Estimates, from a fitted model

For each compound: ML-estimated volume per atom V₀ [Å³]; ML-estimated heat conductivity [W/(cm K)]
ordered In0.5Al0.5 | 21.5, 1.23
(NAg4)2Cr2O7 | 14.06, 0.0097
Na2Be3Tl2Cd4F18 | 13.82, 0.0096
RbLi2H4S2NO8 | 11.55, 0.0084
SrNi10As6 | 13.94, 0.089
K4CaSO6 | 16.69, 0.0125
SbIO2F4 | 16.07, 0.0122
YbAl20Cd2 | 18.15, 0.361
Dy2Br5 | 31.7, 0.0069
Ho2CoH6F2 | 9.54, 0.0255
Sr5Hg3 | 36.8, 0.147
In6La12Ni17 | 20.3, 0.124
TiPbBr6 | 31.9, 0.00470
NiH3C5SIN3 | 15.36, 0.0286
Zr6EuCl6 | 23.5, 0.0170
CsGaP2S7 | 26.3, 0.0103